Ti3MgN (P2/m)
functional: ML-r2SCAN
electronic density of states at the Fermi level N(E<sub>F</sub>): 0.580 per eV per atom

cubic Co<sub>7</sub>Sc<sub>4</sub>Ge<sub>6</sub> (#229)
functional: ML-r2SCAN
imaginary part of the interband dielectric function at 3 eV: 15.4